| compound | symmetry | case | theory | remark | result |
|---|---|---|---|---|---|
| LuO3 | Cmcm | - | ML-PBEsol | - | bulk resistivity at room temperature 41 μΩ cm |
| amorphous Ga25.1Sn12.4O62.5 | - | - | ML-r2SCAN+rVV10 | a learned potential made the glass | density (d) 5.8 g/cm^3 |
| Cs2MnCl4 | I4/mmm | - | ML-r2SCAN+U+rVV10 | - | hole effective mass mh* 7 m_e |
| PbRu2RhPt2 | P4/mmm, #123 | - | ML-r2SCAN | - | K0 190 GPa |
| amorphous Ta17.6Zr7.6Ti5.2O69.6 | - | - | ML-r2SCAN+rVV10 | a learned potential made the glass | formation energy -3.2 eV per atom |
| La3PdIn5 | P-62m, #189 | - | ML-r2SCAN | - | rigidity modulus 36 GPa |
| Ir3Pt7 | C2/m | (11-1) surface | ML-r2SCAN | - | surface energy σ 2.1 J m⁻² |
| a-SiO2/(Eu,Y)Ox/a-HfO2 (Eu:Y = 75:25 in the interlayer) | - | - | ML-r2SCAN | a learned potential made the glass; this method failed a lab check; the HfO2 is largely crystalline | threshold voltage shift -0.40 V |
| rock salt-type HfC(001) covered by Pt(001) | - | - | ML-r2SCAN+rVV10 | this method failed a lab check | separation work 3.7 J m⁻² |
| Yb3Ge5 contact on In2AsP(001) | - | - | ML-r2SCAN with HSE06 band edges | this method failed a lab check | Ec − EF at the interface -0.4 eV |
| Cu3Co9O16 | C222 | - | ML-r2SCAN | - | rigidity modulus 84 GPa |
| HfCu6Sb | P4/mmm, #123 | - | ML-r2SCAN | - | plasma frequency ωp 4.4 eV |
| La8In21Pt3Rh8 | P1, #1 | - | ML-r2SCAN | - | E_f -0.7 eV per atom |
| ScPd4In4 | I4/mmm, #139 | - | ML-r2SCAN | - | K0 116 GPa |
| amorphous manganese-cobalt-hafnium (54 at.% Mn, 31 at.% Co and 15 at.% Hf) | - | - | ML-r2SCAN | a learned potential made the glass | formation energy 0.0 eV per atom |
| ScNb2Al4 | I4/mmm, #139 | (112) face | ML-r2SCAN | - | surface energy σ 1.9 J m⁻² |
| Na(110) [Im-3m]/CsICl2(01-12) [R-3m] stack | - | - | ML-r2SCAN+rVV10 with HSE06 band edges | this method failed a lab check | Ec − EF at the interface 1.0 eV |
| amorphous Hf27.4Si5.9Al5.9O32.3N28.6 | - | - | ML-r2SCAN | a learned potential made the glass | static dielectric constant ε0 19 |
| Ca5Sn2P6 | Pbam, #55 | (010) face, from the bulk band edges | ML-HSE06 | - | ionization potential 2.6 eV |
| Ba3Mg7InAg3 | P3_121, #152 | - | ML-r2SCAN | - | rigidity modulus 13 GPa |
| CuAu(101) on AlN(10−10) (wurtzite structure) | - | - | ML-r2SCAN+rVV10 | this method failed a lab check | separation work 1.9 J m⁻² |
| SrPdTl2 | Cmcm, #63 | - | ML-r2SCAN | - | predicted bandgap 0.0 eV |
| P63/mmc Zr2InN(0001) on I-42d AgInTe2(001) | - | - | ML-r2SCAN+rVV10 with HSE06 band edges | this method failed a lab check | Ec − EF at the interface 0.3 eV |
| C9H5N3 | P2_1/c, #14 | sulfur atom occupying a nitrogen lattice site | ML-r2SCAN+rVV10 with HSE06 band edges | further charges may be stable | (0/-) charge transition level above the VBM 3.0 eV |
| 1L MoSSe (Se side down) in contact with TaN(100) | - | - | ML-r2SCAN+rVV10 | - | unrelaxed work of separation W_sep 1.2 J m⁻² |
| Cs3TaTe4 | Pnma, #62 | temperature: 300 | ML-r2SCAN | - | isotopically pure average lattice thermal conductivity at 300 K (r2SCAN, BTE) 0.24 W/(m·K) |
| amorphous Zr89Mg11 oxide | - | - | ML-r2SCAN+rVV10 | a learned potential made the glass | modulus of elasticity 139 GPa |
| Pd3P2S8 (palladium thiophosphate) | P-3m1, #164 | hydrogen at an interstitial site | ML-HSE06 | further charges may be stable | (+/0) charge transition level above the VBM 1.9 eV |
| amorphous Sc32.5Si9.7O37N20.8 | - | - | ML-r2SCAN | a learned potential made the glass | formation energy -2.7 eV per atom |
| chalcopyrite BeGeP2 | - | - | ML-r2SCAN | - | static dielectric constant ε0 11 |
| Zn3FeI8 | P2_1/m, #11 | - | ML-r2SCAN+rVV10 | - | predicted bandgap 1.3 eV |
| Ba2BiNb3O11 | Immm, #71 | (013) face, from the bulk band edges | ML-HSE06 | - | ionization potential 6.7 eV |